These calculated values have been blurred a little, so none is exact.

The approximate r²SCAN functional places the W_sep (unrelaxed) for a HfV/a-HfO2 stack (remark: a learned potential made the glass) at about 4.0 J m-2.
The 3D migration barrier obtained with approximate HSE06 for vacancy-assisted diffusion of substitutional silicon on germanium sites in diamond-cubic Ge (Fd-3m, 2- charge state, unpaired electrons: 2) (remark: The lowest form has the vacancy as far from the guest as the definition allows, so they may repel, and be kept together only by the definition; At the lowest form or the saddle a carrier is only weakly bound, and spreads over much of the supercell; If the spin changes on the way, to 0 unpaired electrons, the barrier in r2SCAN could be as low as 0.39 eV; If the spin changes on the way, to 0 unpaired electrons, the barrier in HSE06 could be as low as 0.41 eV) is 0.61 eV.
For a system consisting of an interfacial Zn_Ge or Zn_Si defect in the Ge/Si(110) heterostructure (1.59×10¹⁴ cm⁻²), the approximate r²SCAN energy change on moving the impurity from bulk germanium to the interface is 0.0 eV.
If you need the complex binding energy for Fermi level in the middle of the gap (> 0 is attractive) for the fluorine–hafnium complex (F_i–Hf_Si) in quartz (SiO2) (P3221) (remark: Hf_Si–F_i can rearrange into a lower defect; F_i can rearrange into a lower defect), approximate HSE06 gives about 0.72 eV.
Within the approximate HSE06 approximation, the complex binding energy for neutral pair from neutral constituents (> 0 is attractive) for Ti on Hf's site next to Y on Hf's site in HfZrO4 (Pc, an ordered alloy) takes the value about 0.5 eV.
[approximate r²SCAN] The diffusion activation energy Q for Ti migration by the vacancy mechanism in Ru (P63/mmc, hcp, on Ru's site, paired with a vacancy of Ru) is 5.34 eV.
The complex binding energy for Ca_Ga[0] + S_N[+1] -> (Ca_Ga–S_N)[+1] (> 0 is attractive) that approximate HSE06 assigns to Ca on Ga's site next to S on N's site in wurtzite GaN (P63mc) is about 0.1 eV.
The entry for vacancy-assisted diffusion of substitutional sulfur on oxygen sites in garnet Al5Y3O12 (Ia-3d, 2+ charge state) records the approximate HSE06 3D migration barrier as about 1.6 eV.
For the vacancy–oxygen complex (V_N–O_N) in wurtzite AlN (P63mc), the approximate HSE06 complex binding energy for neutral pair from neutral constituents (> 0 is attractive) is 1.63 eV.
Approximate HSE06 with spin–orbit coupling valence-band offset (Al0.5625Ga0.4375As0.0625Sb0.9375 minus In0.0625Al0.875Ga0.0625As0.1875Sb0.8125) for the Al0.5625Ga0.4375As0.0625Sb0.9375–In0.0625Al0.875Ga0.0625As0.1875Sb0.8125 heterointerface grown on GaSb(110): 0.3 eV.
The approximate r²SCAN prediction for the (0/−1) level relative to the valence band maximum of the oxygen–carbon complex (O_N–C_Si) in beta-Si3N4 is 3.25 eV.
For reference, the approximate r2SCAN+rVV10 with HSE06 band edges valence-band offset (Na2Te minus Li2Se) for Fm-3m Na2Te(111) on Fm-3m Li2Se(111) is 0.76 eV.
Property: complex binding energy for neutral pair from neutral constituents (> 0 is attractive); system: the fluorine–zirconium complex (F_i–Zr_In) in bixbyite In2O3 (remark: F_i can rearrange into a lower defect); approximate HSE06 value: 2.4 eV.
The approximate HSE06 result for the energy change on moving the impurity from bulk silicon to the interface of an interfacial Bi_Ge or Bi_Si defect in the Si0.5Ge0.5/Si(110) heterostructure (1.19×10¹⁴ cm⁻²) (remark: the alloy is an ordered stand-in) is about 0.07 eV.
Approximate r²SCAN puts the (0/−1) level relative to the valence band maximum for hafnium-site indium in monoclinic HfO2 at about 0.61 eV.
